Machine-learned estimates follow: all values approximate what the named method would give, and none is a calculation or measurement. Some random noise has been added.

ML-r2SCAN+rVV10 | NbC(001) (rock salt structure) covered first with 8.2 atoms/nm² of O and then with Sn(100) (remark: this method has passed no lab check, and failed one on pairs that react) | relaxed separation work | 1.0 J/m2
Estimated binding energy of the complex (positive means attraction) for neutral defects for Ag on Ge's site next to Zr on Si's site in zinc-blende SiGe (F-43m, an ordered alloy) (ML-HSE06): 1.5 eV.
Based on ML-HSE06, the trap binding energy (last interstitial only, all species neutral, positive if trapped) for diamond-cubic germanium containing the W interstitial attached to the dopant-decorated vacancy SV is estimated at 2.9 eV.
With exchange and correlation described by ML-r2SCAN, the segregation energy per dopant atom for a single Cu interstitial located at the Si(111)/Ta3Sn boundary (remark: an idealized interface) is -2.15 eV.
ML-HSE06 | the Ca-P pair (CaGe–PGe) in zinc-blende SiGe (modeled as an ordered alloy) | binding energy Eb (neutral defects, isolated defects minus complex) | 1.3 eV
This section concerns a defect pair of Pt on the Si site and a vanadium interstitial in zincblende Si$_{0.5}$Ge$_{0.5}$ (an ordered alloy), whose E$_{b}$ for neutral pair from neutral constituents (> 0 is attractive) in ML-HSE06 is about 1.7 eV.
Within the ML-r2SCAN approximation, the interfacial work of separation for Ru(0001) in contact with Sr-ended SrSnO3(010) (orthorhombic perovskite structure) across an interface containing P impurities at 3.1e14 cm⁻² (remark: not checked against measurements) takes the value 0.97 J/m2.
Note that the ML-r2SCAN work of adhesion (energy per area to part the interface into relaxed surfaces, leaving the impurity where the energy is lower) for TiB(101) (FeB structure) covered first with 9.5 atoms/nm² of H and then with Mg(0001) (remark: not checked against measurements) is about 1.0 J/m2.
Here the binding energy (energy released on pairing) for neutral pair from neutral constituents for Zn on Si's site next to interstitial Ni in diamond cubic Si (Fd-3m) is given by ML-HSE06 as 1.4 eV.
The ML-HSE06 data give the binding energy (positive if they attract) (between neutral defects) for Bi on O's site next to interstitial Fe in rutile SnO2 (P42/mnm) as about 0.1 eV.
Method: ML-r2SCAN; property: relaxed work of adhesion; structure: Pd(111)/PdCoO2(01-12) (delafossite structure) with O impurities at 8.7e14 cm⁻² between film and substrate (remark: not checked against measurements); value: about 1.2 J/m2.
We report the ML-HSE06 E_bind (positive if bound) for neutral pair from neutral constituents for interstitial C next to interstitial vanadium in diamond-cubic Ge (Fd-3m) as 2.49 eV.
ML-r2SCAN predicts the dopant segregation energy (best interface site relative to the semiconductor interior, negative if the interface is preferred) for interstitial Zn located at the Ge(111)/Y5Ge3 (Mn5Si3 type) boundary (remark: an idealized interface) to be -2.7 eV.
Within ML-r2SCAN+rVV10, the relaxed separation energy per unit area for the interface between Sb(0001) and SrF2(111) (fluorite structure) containing 4.6 atoms/nm² of C (remark: this method failed a lab check: a work of adhesion's change between two substrates) comes to 0.2 J/m2.
